Machine-learning estimates, not calculations

Compound & System & Functional & Remark & (+1/0) level measured from the valence band maximum [eV] \\
\hline
monoclinic ZrO2 & Mn on Zr's site next to a vacancy of Zr & ML-predicted HSE06 & shallow levels aren't counted & 1 \\